Crystal; Symmetry; System; Functional; Result
(3 3 1)-oriented Hf4 N1 Zn2 surface; Fd-3m; -; ML-r2SCAN; direction-averaged surface stress (tensile positive) 1.72 N/m
Cu1 H2 O12 Se4 Zn2; P-1; temp. 300 K; ML-r2SCAN; heat-capacity-weighted anharmonic linewidth-to-frequency ratio in percent 3.36
Sc5AlCuPt9; P4/mmm; -; ML-r2SCAN; width of the hyperbolic frequency range 0.000 eV
Ba3 O12 Sr1 W2 Zn2; Cc; -; ML-r2SCAN+rVV10; magnetic moment 0.000 μB per atom